Estimates, from a fitted model

It is known that Rb0.3K0.7ErO2 has an ML-estimated elastic constant C44 of 46.6 GPa.
It is known that AgH (silver monohydride) has an ML-estimated elastic constant C44 of 19.0 GPa.
It is known that B2 Fe1 O4 has an ML-estimated elastic constant C44 of 134 GPa.